# Values estimated by a neural network for materials that may not exist (not first-principles results)

formula	space group	method	estimated V(dE_g/dV) [eV]
RaCd₂Ag₂Sn₃Se₁₀	Ama2	ML-r2SCAN+rVV10	-0.2
C₈H₅FeFO₂Mo	P2₁/m	ML-r2SCAN+rVV10	-0.4
Ni₂AgTlF₆	Fm-3m	ML-DFT-r2SCAN	0.3
Rh2(SeO4)3	R-3	ML-DFT-r2SCAN	-1.9